Calculated results with some random noise added

α-quartz SiO2, complex of C on the O site and a Na interstitial; approximate HSE06 (remark: C_O–Na_i(+1) is lower with its parts further apart); transition level for +1/0 relative to the VBM: 3.27 eV
monoclinic ZrO2, Al on the Zr site beside Al in place of one Zr atom; approximate HSE06 (remark: the host may rearrange around Al_Zr–Al_Zr(+1); a lower state of Al_Zr–Al_Zr(+1) may be missing); +1/0 level relative to the VBM: 0.77 eV